Estimates, from a fitted model

ML-estimated forbidden gap [electronvolts]
Ga1 Se4 Tl2: 1.4
K1 Nb2 P1 S10: 1.8
NaTi2Bi0.95La0.05O6 (space group R3c): 3.4
CeTmS2.5Se0.5: 1.5
Cl6 Ho1 K1 Tl2 (space group Fm-3m): 4.2
CuGa<sub>0.86</sub>In<sub>0.14</sub>S<sub>2</sub> (space group I-42d): 2.3
Na3 O6 Ti1: 3.4
LaCrI5O16: 3.0
Ag1 Nb1 S3: 0.8
Cs6Mg2Ge6Se17: 2.1
Ba2 Be2 Ge1 Mn1 O7: 3.6
Eu4Ho6S5O10: 2.5
As1 P1 Si1 Zn1: 1.9
BaPr1.25Y0.75O4: 4.7
TlGa0.85Al0.15Te2: 1.0
Sn<sub>0.49</sub>Hf<sub>0.51</sub>O<sub>2</sub>: 4.8